| Crystal | Symmetry | Case | Method | Remark | Result |
|---|---|---|---|---|---|
| a-SiO2/a-HfO2 heterostructure with a ternary oxide interlayer of 75 cation% Pm and 25 cation% La | - | - | ML-DFT (r2SCAN) | a learned potential made the glass; this method failed a lab check; the HfO2 is largely crystalline | threshold shift -0.58 V |
| LaCrIn2O6 | Pmn21 | - | ML-DFT (r2SCAN) | - | electronic permittivity 4.9 |
| YMnSiO5 | C2/c, monoclinic | (Y_Si + Si_Y) defect complex, charge: 0 | ML-DFT (r2SCAN) | - | energy to exchange two nearby atoms 4.1 eV |
| amorphous 51.6TiO2-23.2Y2O3-19.4SiO2-5.8Sc2O3 (mol%) | - | - | ML-DFT (r2SCAN) | a learned potential made the glass | estimated gap with tail states 3.3 eV |
| WO(CrO4) | Pna21, orthorhombic | (100) surface, from the bulk band edges | ML-r²SCAN+U | - | ionization potential 7.5 eV |
| tetragonal AgYTe2(100)/tetragonal CdZnTe2(100) [zincblende (110)] interface | - | - | ML-r²SCAN+rVV10 with HSE06 band edges | - | valence offset (film less substrate) 0.1 eV |
| C2HAgN4O2 | P21/c, monoclinic | - | ML-r²SCAN+rVV10 | - | hole mass 6 m_e |
| La5PTe5 | C2/m, monoclinic | - | ML-r²SCAN+rVV10 | - | plasma frequency 2.8 eV |
| interface of Cd0.8125Mg0.1875Se0.375Te0.625 with MgTe (substrate: CdTe(110)) | - | - | ML-HSE06 with spin–orbit coupling | this method failed a lab check | electron barrier from the first layer into the second 1.2 eV |
| InTaO4 | P2/c, monoclinic | tungsten substituting for tantalum | ML-r²SCAN with HSE06 band edges | further charges may be stable | transition level above valence band (0/-1) 4.6 eV |
| a-Zr12Se82S6 | - | - | ML-r²SCAN+rVV10 | a learned potential made the glass | formation energy -0.2 eV/atom |
| Sr4GeSb | C2/c, monoclinic | - | ML-hybrid DFT (HSE06) | - | estimated band gap 0.0 eV |
| Zn2Sn2SbP3 | C2, monoclinic | - | ML-r²SCAN+rVV10 | - | shear modulus 38 GPa |
| (011) Ca2Ni2Zn surface | Immm, orthorhombic | - | ML-DFT (r2SCAN) | - | work function 2.8 eV |
| a-Ge24Ga17Te59 | - | - | ML-r²SCAN+rVV10 | a learned potential made the glass | density 5.4 g/cm³ |
| fluorite CaF2(111)/cubic ZnS(110) interface | - | - | ML-r²SCAN+rVV10 with HSE06 band edges | - | valence offset (film less substrate) -4.0 eV |
| amorphous 62Sc2O3-38Nb2O5 (mol%) | - | - | ML-DFT (r2SCAN) | a learned potential made the glass | static dielectric constant 23 |
| BiSbSe3 | Pnma, orthorhombic | germanium substituting for antimony | ML-r²SCAN+rVV10 with HSE06 band edges | further charges may be stable | transition level above valence band (0/-1) 0.3 eV |
| a-Si0.62Al0.35Y0.03O1.316N0.329 | - | - | ML-hybrid DFT (HSE06) | a learned potential made the glass | estimated gap with tail states 4.8 eV |
| (10-10) TaRhGa surface | P-62m, hexagonal | - | ML-DFT (r2SCAN) | - | work function 4.6 eV |
| HfGeO4 | I-4 | - | ML-r²SCAN, quasi-harmonic to first order | - | mean linear thermal expansion at 300 K by r2SCAN 3 10⁻⁶/K |
| a-Zn38Sb62 | - | - | ML-r²SCAN+rVV10 | a learned potential made the glass | density 6.1 g/cm³ |
| Sn2O | C222, orthorhombic | - | ML-r²SCAN+rVV10 | - | formation energy -0.8 eV per atom |
| Ca0.5Pb0.5HfO3/Sr0.5Pb0.5HfO3 on LaInO3(001) | - | - | an ML model of a dielectric-dependent hybrid with spin–orbit coupling | this method failed a lab check | hole barrier from the first layer into the second 0.2 eV |